Surrogate-model predictions

polar orthorhombic HfO2 (Pca2_1, No. 29), migration of the selenium interstitial, neutral charge state by ML-predicted HSE → migration barrier 1.06 eV
wurtzite OZn (P6_3mc, No. 186), complex of an arsenic dopant on a zinc site and a copper dopant on a zinc site by surrogate HSE → binding energy (positive if they attract) (As_Zn(+2) + Cu_Zn(0) → As_Zn–Cu_Zn(+2)) 0.36 eV
zinc blende AsGa (F-43m, No. 216), complex of a carbon dopant on an arsenic site and interstitial hydrogen by estimated HSE → binding energy (positive if they attract) (C_As(-1) + H_i(+1) → C_As–H_i(0)) 1.36 eV
periclase (MgO), complex of a beryllium dopant on a magnesium site and a scandium dopant on a magnesium site by surrogate HSE → binding energy (positive if they attract) (Fermi level at the valence band's top) -0.16 eV
4H-CSi (P6_3mc, No. 186), complex of an yttrium dopant on a carbon site and a native carbon interstitial by ML-predicted HSE (remark: shallow levels aren't counted) → transition level above valence band (+3/+2) 0.64 eV
zinc blende TeZn, complex of an iron dopant on a zinc site and interstitial fluorine by ML-estimated HSE → binding energy (positive if they attract) (between neutral defects) 0.35 eV
alpha-BeO, complex of a strontium dopant on a beryllium site and interstitial lithium by surrogate HSE → binding energy (positive if they attract) (between neutral defects) 0.88 eV
hexagonal GaN, complex of a carbon dopant on a gallium site and a fluorine dopant on a nitrogen site by estimated HSE (remark: shallow levels aren't counted) → transition level above valence band (+1/0) 3.17 eV